Rh$_{2}$Zn (Cm)
functional: ML-r2SCAN meta-GGA
predicted band gap: 0.00 eV